Estimated by a model fitted to DFT

surrogate HSE gives a defect pair of a silicon-for-nitrogen substitution and an oxygen-for-nitrogen substitution in GaN a binding energy of the complex (positive = bound) for (O(N)-Si(N))⁰ from O(N)⁺¹ + Si(N)⁻¹ of 0.51 eV.
surrogate HSE predicts that a defect pair of a nickel-for-titanium substitution and a magnesium-for-titanium substitution in anatase (TiO₂) has a binding energy of the complex (positive = bound) for (Mg(Ti)-Ni(Ti))⁻² from Mg(Ti)⁻² + Ni(Ti)⁰ of 0.15 eV.
estimated HSE predicts that a defect pair of the vanadium interstitial and an arsenic substitutional in cubic diamond (C) (remark: shallow levels aren't counted) has an E(+2/+1) - E_VBM of 2.02 eV.
ML-HSE gives a defect pair of a germanium-for-gallium substitution and an arsenic-for-gallium substitution in ZnGaInO₄ [P2/m] (atomically ordered alloy) a binding energy of the complex (positive = bound) for (As(Ga)-Ge(Ga))⁺¹ from As(Ga)⁰ + Ge(Ga)⁺¹ of 0.03 eV.
ML-HSE gives a defect pair of an yttrium-for-aluminum substitution and a cadmium-for-aluminum substitution in AlN (remark: shallow levels aren't counted) an E(+1/0) - E_VBM of 0.26 eV.
ML-predicted HSE gives a defect pair of a fluorine-for-carbon substitution and a bismuth-for-carbon substitution in 4H-SiC [P6₃mc] a binding energy of the complex (positive = bound) for (Bi(C)-F(C))⁺² from Bi(C)⁺¹ + F(C)⁺¹ of 1.19 eV.
ML-estimated HSE gives a defect pair of a phosphorus substitutional and a nitrogen substitutional in Ge a binding energy of the complex (positive = bound) for (N(Ge)-P(Ge))⁰ from N(Ge)⁻¹ + P(Ge)⁺¹ of 1.1 eV.
ML-estimated HSE gives C on B's site next to interstitial Fe in h-BN [P63/mmc] a binding energy of the complex (positive = bound) for neutral defects of 1.15 eV.
ML-HSE gives a defect pair of the beryllium interstitial and a boron-for-zinc substitution in zinc-blende ZnS a binding energy of the complex (positive = bound) for neutral defects of 1.28 eV.
ML-predicted HSE predicts that a defect pair of a hafnium-for-tin substitution and a boron-for-tin substitution in rutile SnO₂ [P4₂/mnm] has a binding energy of the complex (positive = bound) for neutral defects of 0.4 eV.
estimated HSE predicts that a defect pair of an yttrium-for-molybdenum substitution and a bromine-for-sulfur substitution in 2H-MoS₂ has a binding energy of the complex (positive = bound) for (Br(S)-Y(Mo))⁰ from Br(S)⁺¹ + Y(Mo)⁻¹ of 0.69 eV.
ML-HSE gives a defect pair of a titanium-for-hafnium substitution and a tantalum-for-hafnium substitution in monoclinic HfO₂ [P2₁/c] (remark: shallow levels aren't counted) an E(+1/0) - E_VBM of 3.48 eV.
ML-predicted r²SCAN gives Ga migration by the interstitial mechanism in Cu2O [Pn-3m] (cuprite, charge +3) a migration barrier of 0.55 eV.
ML-predicted HSE gives Y on B's site next to interstitial Co in cubic BAs [F-43m] a binding energy of the complex (positive = bound) for (Y(B)-Coᵢ)⁺¹ from Y(B)⁰ + Coᵢ⁺¹ of 0.31 eV.
estimated HSE gives a defect pair of the gallium vacancy and a selenium-for-phosphorus substitution in GaP a binding energy of the complex (positive = bound) for (Se(P)-V(Ga))⁻² from Se(P)⁺¹ + V(Ga)⁻³ of 1.75 eV.
surrogate HSE predicts that a defect pair of a phosphorus-for-zirconium substitution and a nitrogen-for-oxygen substitution in ZrHfO₄ [Pc] (atomically ordered alloy) has a binding energy of the complex (positive = bound) for neutral defects of 3.81 eV.
surrogate r²SCAN gives migration of the C(O)–V(O) pair in zircon-type ZrSiO₄ (2- charge state) a migration barrier of 3.91 eV.
ML-HSE predicts that I on O's site next to interstitial H in θ-Al2O3 [C2/m] has a binding energy of the complex (positive = bound) for neutral defects of 4.18 eV.
ML-estimated HSE gives a defect pair of a fluorine-for-oxygen substitution and a carbon-for-oxygen substitution in alpha-SnO a binding energy of the complex (positive = bound) for EF = Ev + Eg/2 of 0.11 eV.
ML-HSE gives a defect pair of a lanthanum-for-indium substitution and a hafnium-for-indium substitution in bixbyite In₂O₃ [Ia3̄] a binding energy of the complex (positive = bound) for n-type limit, EF = Ec of 0.12 eV.
ML-predicted HSE gives interstitial gold diffusion in monoclinic ZrO₂ (1+ charge state) a migration barrier of 2.39 eV.
ML-predicted r²SCAN predicts that Y migration by the vacancy mechanism in GaSb [F-43m] (zinc-blende, on Ga's site, paired with a vacancy of Ga, charge -3) has a migration barrier of 2.21 eV.
ML-HSE gives Li on Zn's site next to a vacancy of Te in ZnTe [F-43m] (remark: shallow levels aren't counted) an E(+1/−1) - E_VBM of 1.31 eV.
ML-HSE predicts that a defect pair of a fluorine substitutional and a chlorine substitutional in Si has a binding energy of the complex (positive = bound) for (Cl(Si)-F(Si))⁺¹ from Cl(Si)⁺¹ + F(Si)⁰ of 3.32 eV.